Formula  Functional  Remark  Hole barrier from the first layer into the second layer [eV]
Al0.5Ga0.5N/In0.125Al0.125Ga0.75N on GaN(0001)  ML-HSE06 with spin–orbit coupling  this method failed a lab check  -0.4